CdBeSe₂ [P2₁, no. 4], Br-for-Se substitution by ML-r²SCAN with HSE06 band edges (remark: further charges may be stable) => ε(+/0) − Ev 2.63 eV
SrLaAlSiO6 [F-43m], Au on Sr's site by ML-HSE06 (remark: further charges may be stable) => ε(+/0) − Ev 1.35 eV
Cu₂HgSiTe₄ [I4̄2m, no. 121], P-for-Si substitution by ML-HSE06 (remark: further charges may be stable) => ε(+/0) − Ev 0.62 eV
Au3BiO6 [P-1], Sn on Bi's site by ML-DD-RSH-CAM (remark: further charges may be stable) => ε(+/0) − Ev 1.58 eV
Sr5Ga6O14 [P21/c], La on Sr's site by ML-r²SCAN with HSE06 band edges (remark: further charges may be stable) => ε(+/0) − Ev 4.74 eV
AgNdO2 [R-3m], Nd on Ag's site by ML-HSE06 (remark: further charges may be stable; 4f levels left out) => ε(+/0) − Ev 2.79 eV
BaSrSeS [Pm], La on Sr's site by ML-r²SCAN+rVV10 with HSE06 band edges (remark: further charges may be stable) => ε(+/0) − Ev 2.96 eV
SrLaAlTiO₆ [F4̄3m, no. 216], O self-interstitial by ML-HSE06 (remark: further charges may be stable) => ε(+/0) − Ev 0.67 eV
NaCuSnTeSe [Pnma, no. 62], Ni-for-Cu substitution by ML-r²SCAN+rVV10 with HSE06 band edges (remark: further charges may be stable) => ε(+/0) − Ev 0.33 eV
CaLu2O(BO3)2 [R-3c], O vacancy by ML-HSE06 (remark: further charges may be stable) => ε(+/0) − Ev 3.56 eV
CdCa₂O₃ [P3̄m1, no. 164], O self-interstitial by ML-r²SCAN with HSE06 band edges (remark: further charges may be stable) => ε(+/0) − Ev 0.78 eV
BN [P6₃/mmc, no. 194], C-for-B substitution by ML-PBE0 (remark: further charges may be stable) => ε(+/0) − Ev 4.01 eV
Ti₂OS₃ [C2/m, no. 12], S vacancy defect by ML-DD-RSH-CAM (remark: further charges may be stable) => ε(+/0) − Ev 1.08 eV
Ba₃InSe₄Br [I4/mcm, no. 140], vanadium-for-In substitution by ML-r²SCAN+rVV10 with HSE06 band edges (remark: further charges may be stable) => ε(+/0) − Ev 1.29 eV
Cu₅As₄O₁₅ [P3̄m1, no. 164], As vacancy defect by ML-r²SCAN with HSE06 band edges (remark: further charges may be stable) => ε(+/0) − Ev 1.16 eV
BaTaSbO6 [P-31c], W on Ta's site by ML-HSE06 (remark: further charges may be stable) => ε(+/0) − Ev 3.43 eV